Surrogate-model predictions

{"formula": "Ta2Se(001) on BaBr2(101)", "xc": "surrogate r²SCAN+rVV10", "remark": "this method failed a lab check: work of separation", "ideal work of separation (W_sep) [J/m2]": 0.26}
{"formula": "Ag3Sn(001) on IrO2(100)", "xc": "surrogate r²SCAN+rVV10", "ideal work of separation (W_sep) [J/m2]": 1.65}
{"formula": "K(110)/rock salt-type NbN(110)", "xc": "surrogate r²SCAN+rVV10", "remark": "this method has passed no lab check, and failed one on pairs that react", "separation work [J/m2]": 1.21}
{"formula": "YPd3(111) on SrCO3(001)", "xc": "surrogate r²SCAN+rVV10", "remark": "this method failed a lab check: work of separation", "ideal work of separation (W_sep) [J/m2]": 1.17}
{"formula": "Fm-3m TbN(100) on P-4m2 Si3Ge(110) [diamond structure (100)]", "xc": "surrogate r²SCAN+rVV10", "ideal work of separation (W_sep) [J/m2]": 1.79}
{"formula": "Fm-3m HoTe(100) on P63/mmc Ho(0001)", "xc": "surrogate r²SCAN+rVV10", "ideal work of separation (W_sep) [J/m2]": 1.44}
{"formula": "LaPb3(111) on NaInSe2(01-12)", "xc": "surrogate r²SCAN+rVV10", "remark": "this method failed a lab check: work of separation", "ideal work of separation (W_sep) [J/m2]": 0.63}
{"formula": "CoSn2(101) on Ru5Si3(010)", "xc": "surrogate r²SCAN+rVV10", "ideal work of separation (W_sep) [J/m2]": 2.55}
{"formula": "MnTe(10-10) on Pr2O2Te(101)", "xc": "surrogate r²SCAN+rVV10", "ideal work of separation (W_sep) [J/m2]": 0.41}
{"formula": "P213 CoSi(100) on Pmn21 AgCd2GaS4(100)", "xc": "surrogate r²SCAN+rVV10", "remark": "this method failed a lab check: work of separation", "ideal work of separation (W_sep) [J/m2]": 1.33}
{"formula": "Im-3m V(110) on R3m GeTe(11-20)", "xc": "surrogate r²SCAN+rVV10", "remark": "this method failed a lab check: work of separation", "ideal work of separation (W_sep) [J/m2]": 2.87}
{"formula": "Sc3InN(110) on SmRh(111)", "xc": "surrogate r²SCAN+rVV10", "ideal work of separation (W_sep) [J/m2]": 2.93}
{"formula": "CuAl2(101) on Cu(100)", "xc": "surrogate r²SCAN+rVV10", "ideal work of separation (W_sep) [J/m2]": 2.99}
{"formula": "V3Ge(111) on TaTe2(20-1)", "xc": "surrogate r²SCAN+rVV10", "ideal work of separation (W_sep) [J/m2]": 2.23}
{"formula": "Fm-3m HoS(100) on Pm-3m ScPt(110)", "xc": "surrogate r²SCAN+rVV10", "ideal work of separation (W_sep) [J/m2]": 1.6}
{"formula": "MoP(0001) on Ni(111)", "xc": "surrogate r²SCAN+rVV10", "ideal work of separation (W_sep) [J/m2]": 4.99}